Surrogate-model predictions for materials that may not exist (not first-principles results).

LaY7Ag4Hg4 in C2/m by ML-r²SCAN → reflectivity (650 nm) 52.7 %
Ru2VTa in Pmma by ML-r²SCAN → reflectivity (550 nm) 57.9 %
V3Te in P4/mmm by ML-r²SCAN → ε_2^inter(1 eV) 37.9
Y6ZnO16S2 in C2 by ML-r²SCAN → predicted volume deformation potential of the minimum direct band gap -2.40 eV
Ir3RuLa2Sb4 in P-4m2 by ML-r²SCAN → ε_2^inter(3 eV) 11.3
interface of CdS with Ga0.4375Al0.5625As (substrate: InP(001)) by ML-HSE06 with spin–orbit coupling → predicted bandgap of CdS 2.09 eV
W3CuY4Cd8O24 in P-1 by ML-r2SCAN+U → maximum local magnetic moment 0.73 μ_B
Bi4Co3O6F6 in R3 by ML-HSE → refraction index 2.04